Output of a DFT surrogate for possibly hypothetical materials.

Ti4HfCN4 (I4/mmm) was studied in ML-r2SCAN, where its electron-phonon resistivity at 300 K equals 19.5 μΩ cm.
Within ML-PBEsol + SOC, Tb4Ta6Ga5N5 (P1) is found to have an electron-phonon resistivity at 300 K of 76 μΩ cm.
Within ML-r2SCAN, ScTi2W2PdC6 (R3m) is found to have an electron-phonon resistivity at 300 K of 112 μΩ cm.
Within ML-r2SCAN, Y4Al10H3Rh7 (I-4m2) is found to have an electron-phonon resistivity at 300 K of 48 μΩ cm.
Ti3Tc2Zn (P-43m) was studied in ML-r2SCAN, where its electron-phonon resistivity at 300 K equals 26.5 μΩ cm.
ZrScW4 (Cmmm) was studied in ML-r2SCAN, where its electron-phonon resistivity at 300 K equals 19.9 μΩ cm.
Mn2AuSn3 (Cmmm) was studied in ML-PBEsol, where its electron-phonon resistivity at 300 K equals 32.6 μΩ cm.
Within ML-PBEsol, VCuPO (P4/nmm) is found to have an electron-phonon resistivity at 300 K of 54 μΩ cm.
Within ML-PBEsol + SOC, HfGe2 (P6222) is found to have an electron-phonon resistivity at 300 K of 18.6 μΩ cm.
Hf3Al4C6 (R-3m) was studied in ML-r2SCAN, where its electron-phonon resistivity at 300 K equals 34.6 μΩ cm.
Within ML-r2SCAN, Sr4Ce2Tl3 (Pmmm) is found to have an electron-phonon resistivity at 300 K of 162 μΩ cm.
Within ML-PBEsol + SOC, CaZnSn2 (P4/nmm) is found to have an electron-phonon resistivity at 300 K of 30.3 μΩ cm.
Ti4Cr7W7C10N10 (Pm) was studied in ML-r2SCAN, where its electron-phonon resistivity at 300 K equals 41.9 μΩ cm.
Within ML-r2SCAN, Ce9MgTi2N12 (R3m) is found to have an electron-phonon resistivity at 300 K of 91 μΩ cm.
Co4CuSi4Ni3 (R3) was studied in ML-PBEsol, where its electron-phonon resistivity at 300 K equals 34.5 μΩ cm.
SrNi2P2 (I4/mmm) was studied in ML-r2SCAN, where its electron-phonon resistivity at 300 K equals 28.7 μΩ cm.